Neural-network predictions for possibly hypothetical materials.

## Ca3Ag2BiAu6 (11-20) (P3m1)
ML-DFT (r2SCAN) results
r2SCAN-calculated nitrogen adsorption energy ΔE_N: 1.03 eV

## Ca2Be2TiO6 (C2/m), (001) surface
an ML model of the study of adsorption in HSE06+D4 (starting from r2SCAN's structures) results
E_ads of H2O (HSE06+D4): -0.92 eV

## MgCd2Se3 (010) (Cc)
ML-RPBE results
DFT-RPBE adsorption energy E_ads of H: 1.50 eV

## WN2 (tungsten dinitride) (Cmc2_1), (010)-oriented surface
ML-DFT (r2SCAN) results
r2SCAN-calculated hydrogen adsorption energy ΔE_H: -0.82 eV

## IrSi (iridium monosilicide) (Pnma), (011)-oriented surface
ML-RPBE results
DFT-RPBE adsorption energy E_ads of H: -0.39 eV

## MgCu2Ag (R-3), (0001) surface
an ML model of the study of adsorption in HSE06 (starting from r2SCAN's structures) results
HSE06 adsorption energy of OH: -0.71 eV

## MgZr2Mn (102) (P4/mmm)
ML-RPBE results
DFT-RPBE adsorption energy E_ads of Cl: -2.39 eV

## HfPt2 (100) (Fd-3m)
ML-DFT (r2SCAN) results
r2SCAN-calculated hydrogen adsorption energy ΔE_H: -0.78 eV

## ICa2Al2Ge2 (001) (Immm)
ML-RPBE results
DFT-RPBE adsorption energy E_ads of H: 0.22 eV

## Pa3V2Ga3 (P63/mcm), (0001) surface
an ML model of the study of adsorption in HSE06+D4 (starting from r2SCAN's structures) results
energy change on sulfur adsorption using the HSE06 hybrid functional with Grimme's D4 dispersion: -3.49 eV

## Sc21Cu4Pt7 (311) (Fd-3m)
an ML model of the study of adsorption in HSE06+D4 (starting from r2SCAN's structures) results
E_ads of OH (HSE06+D4): -3.03 eV

## Sc2Fe3 (0001) (R-3m)
an ML model of the study of adsorption in HSE06 (starting from r2SCAN's structures) results
HSE06 adsorption energy of F: -2.45 eV

## Lu4Cu2O (111) (Fd-3m)
ML-RPBE results
DFT-RPBE adsorption energy E_ads of H: -0.96 eV

## Bi2NiS5 (010) (P-1)
ML-DFT (r2SCAN) results
adsorption energy of CH3 calculated with the r²SCAN functional: 0.66 eV

## TiNiSi (101) (Pnma)
ML-DFT (r2SCAN) results
r2SCAN-calculated fluorine adsorption energy ΔE_F: -2.44 eV

## BiRhSn (210) (Pnma)
ML-DFT (r2SCAN) results
r2SCAN-calculated hydrogen adsorption energy ΔE_H: -0.16 eV

## CaIr3Ge2 (11-21) (P6/mmm)
ML-DFT (r2SCAN) results
r2SCAN-calculated hydrogen adsorption energy ΔE_H: -0.93 eV

## Cu3Be2 (103) (I4/mmm)
an ML model of the study of adsorption in HSE06+D4 (starting from r2SCAN's structures) results
energy change on sulfur adsorption using the HSE06 hybrid functional with Grimme's D4 dispersion: -2.24 eV

## Sc26Hg2B15C21 (C2/m), (20-1) surface
ML-BEEF-vdW, on RPBE's structures results
adsorption energy ΔE_ads of CO calculated with the BEEF-vdW functional: -1.57 eV

## PrCu2Sn2 (P4/nmm), (001) surface
ML-RPBE results
DFT-RPBE adsorption energy E_ads of O: -0.81 eV

## Zr3SiSn2 (010) (Fddd)
ML-RPBE results
DFT-RPBE adsorption energy E_ads of N: -1.28 eV

## NdSb5O12 (R-3m), (11-23) surface
ML-RPBE results
DFT-RPBE adsorption energy E_ads of H: -0.82 eV

## Co8Pt (301) (I4/mmm)
ML-RPBE results
DFT-RPBE adsorption energy E_ads of C: 1.99 eV

## Y2NiAs (P21/m), (114) surface
ML-BEEF-vdW, on RPBE's structures results
ΔE_ads of H* (DFT, BEEF-vdW): -0.88 eV